At the ML-r²SCAN with HSE06 band edges level, the point defect Nb_Ga in hexagonal GaAs (space group P63mc) (remark: further charges may be stable) shows an acceptor level (-1/0) above Ev of 1.22 eV.
At the ML-HSE06 level, Mg on Y's site in SrY2O4 (space group Fd-3m) (remark: further charges may be stable) shows an acceptor level (-1/0) above Ev of 0.87 eV.